These calculated values have been blurred a little, so none is exact

baddeleyite-type hafnium dioxide, Sc<sub>Hf</sub>-Li<sub>i</sub>
functional: approximate DFT-HSE06
remark: some electrons of Sc_Hf–Li_i(-1) may be the host's own; at or just beyond a band edge in HSE06
E(−2/−1) - E<sub>VBM</sub>: 5.71 eV

bixbyite indium sesquioxide [Ia-3], Ga<sub>In</sub>-V<sub>In</sub>
functional: approximate DFT-HSE06
remark: the host may rearrange around Ga_In–v_In(+1); the host may rearrange around v_In(+1)
pair binding energy (Ga<sub>In</sub><sup>0</sup> + V<sub>In</sub><sup>+1</sup> ⇌ (Ga<sub>In</sub>–V<sub>In</sub>)<sup>+1</sup>, > 0 is attractive): 0.27 eV

C [Fd-3m], O migration by the interstitial mechanism, diamond-cubic, charge 0
functional: approximate DFT-HSE06
E<sub>mig</sub> for 3D diffusion: 2.99 eV

IGZO [P2/m], Al<sub>Zn</sub>-N<sub>O</sub>, alloy with ordered site occupancy
functional: approximate DFT-HSE06
remark: Al_Zn–N_O(+5) has rearranged away from the named sites; Al_Zn–N_O(+5) may not be converged; the host may rearrange around Al_Zn–N_O(+5)
E(+1/+5) - E<sub>VBM</sub>: 0.66 eV

gallium(III) nitride, Sn<sub>Ga</sub>-V<sub>N</sub>
functional: approximate DFT-HSE06
E(0/+1) - E<sub>VBM</sub>: 3.48 eV

aluminum nitride, Hf<sub>Al</sub>-N<sub>i</sub>
functional: approximate DFT-HSE06
pair binding energy (neutral pair from neutral constituents, > 0 is attractive): 3.75 eV

HZO [Pc], Mg<sub>Hf</sub>-H<sub>i</sub>, alloy with ordered site occupancy
functional: approximate DFT-HSE06
pair binding energy (Mg<sub>Hf</sub><sup>-2</sup> + H<sub>i</sub><sup>+1</sup> ⇌ (Mg<sub>Hf</sub>–H<sub>i</sub>)<sup>-1</sup>, > 0 is attractive): 1.02 eV

monoclinic zirconium oxide, N<sub>O</sub>-V<sub>O</sub>
functional: approximate DFT-HSE06
E(+1/+4) - E<sub>VBM</sub>: 1.36 eV

alpha-quartz SiO2 [P3221], B on Si's site next to interstitial Na
functional: approximate DFT-HSE06
pair binding energy (B<sub>Si</sub><sup>-1</sup> + Na<sub>i</sub><sup>+1</sup> ⇌ (B<sub>Si</sub>–Na<sub>i</sub>)<sup>0</sup>, > 0 is attractive): 1.77 eV

WSe2 [P63/mmc], Ge migration by the interstitial mechanism, bulk 2H, charge 0, unpaired electrons: 2
functional: approximate DFT-r2SCAN
remark: r2SCAN's barrier changed by -0.14 eV from the smaller supercell to the larger, so it may not be converged in the cell's size; If the spin changes on the way, to 0 unpaired electrons, the barrier in r2SCAN could be as low as 0.63 eV; If the spin changes on the way, to 0 unpaired electrons, the barrier in HSE06 could be as low as 0.56 eV
(0 0 1) in-plane migration barrier: 0.31 eV

beta-gallia [C2/m], Sn<sub>Ga</sub>-H<sub>i</sub>
functional: approximate DFT-HSE06
pair binding energy (neutral pair from neutral constituents, > 0 is attractive): 0.63 eV

zinc(II) selenide, V<sub>Se</sub>-H<sub>i</sub>
functional: approximate DFT-HSE06
pair binding energy (V<sub>Se</sub><sup>0</sup> + H<sub>i</sub><sup>+1</sup> ⇌ (V<sub>Se</sub>–H<sub>i</sub>)<sup>+1</sup>, > 0 is attractive): 2.18 eV

α-aluminium oxide [R-3c], Cl<sub>O</sub>-Hf<sub>Al</sub>
functional: approximate DFT-HSE06
pair binding energy (Cl<sub>O</sub><sup>+1</sup> + Hf<sub>Al</sub><sup>0</sup> ⇌ (Cl<sub>O</sub>–Hf<sub>Al</sub>)<sup>+1</sup>, > 0 is attractive): 0.35 eV

Rh [Fm-3m], Ni migration by the vacancy mechanism, fcc, on Rh's site, paired with a vacancy of Rh
functional: approximate DFT-r2SCAN
E<sub>mig</sub> for 3D diffusion: 1.49 eV

4H-silicon carbide [P6<sub>3</sub>mc], C<sub>Si</sub>-C<sub>Si</sub>
functional: approximate DFT-HSE06
pair binding energy (C<sub>Si</sub><sup>0</sup> + C<sub>Si</sub><sup>0</sup> + 2 h⁺ ⇌ (C<sub>Si</sub>–C<sub>Si</sub>)<sup>+2</sup>, > 0 is attractive): 0.29 eV

2H-molybdenum(IV) sulfide [P6<sub>3</sub>/mmc], Cl<sub>S</sub>-O<sub>S</sub>
functional: approximate DFT-HSE06
pair binding energy (Cl<sub>S</sub><sup>+1</sup> + O<sub>S</sub><sup>0</sup> ⇌ (Cl<sub>S</sub>–O<sub>S</sub>)<sup>+1</sup>, > 0 is attractive): 0.11 eV